# Neural-network predictions for known or invented materials (not calculations)

[ML-r2SCAN+rVV10] Ta9S16 in P2, (100) surface: surface energy = 0.55 J/m2
[ML-r2SCAN+rVV10] Ti3C2Cl2/1L MoSi2N4: energy per unit area to separate the interface into unrelaxed slabs = 0.29 J/m2
[ML-r2SCAN meta-GGA] Hf2Al2Re4Ge2OsC in P-3m1 (remark: without LO-TO splitting): top zone-centre optical mode = 672 cm^-1
[ML-r2SCAN and r2SCAN+rVV10] RbIn9Te2As8 in C2/m: static dielectric constant = 17.4
[ML-r2SCAN with HSE06 band edges] monoclinic Ag2ZnSiTe4 in Pc, #7, antisite zinc on the silicon sublattice, at the allowed chemical potentials that minimize its formation energy (remark: further charges may be stable): midgap formation energy = 0.47 eV
[ML-r2SCAN+rVV10] Ti2AlN(10-10)/MgS(100) interface (remark: this method failed a lab check): ideal work of separation (W_sep) = 0.56 J/m2
[ML-r2SCAN+D3] Te-As-Sb-Ge glass (12 at.% As, 9 at.% Sb and 5 at.% Ge, balance Te) (remark: a learned potential made the glass): ΔEf = 0.09 eV atom⁻¹
[ML-HSE06 hybrid DFT] monoclinic BaP3 in C2/m, #12, nitrogen on the phosphorus site (remark: further charges may be stable): acceptor level (0/-) above Ev = 1.29 eV
[ML-r2SCAN meta-GGA] orthorhombic V3NiIr2Mo2Al in Amm2, #38: predicted VBM–CBM gap = 0.00 eV
[ML-r2SCAN meta-GGA] orthorhombic BaCTeO5 in Pbca, #61 (remark: without LO-TO splitting): top zone-centre optical mode = 1477 cm^-1
[ML-r2SCAN+rVV10] monolayer MoSe2 on ZrSiSe: energy per unit area to separate the interface into unrelaxed slabs = 0.29 J/m2
[ML-r2SCAN meta-GGA] Tl3AsSe3 in P213: shear modulus G = 6.9 GPa
[ML-r2SCAN+rVV10 with HSE06 band edges] Ta(110) on Sn-ended CaSnO3(010) (orthorhombic perovskite structure): n-type barrier height = 0.64 eV
[ML-r2SCAN+rVV10] monoclinic C10H21ClP2O in P2_1, #4: electron band mass = 3.8 m_e
[ML-r2SCAN and r2SCAN+rVV10] tetragonal Ca3P2 in I4mm, #107: static dielectric constant = 16.7
[ML-HSE06 hybrid DFT] orthorhombic SrNiO2 in Pnma, #62, (001) facet, from the bulk band edges: ionization energy = 5.64 eV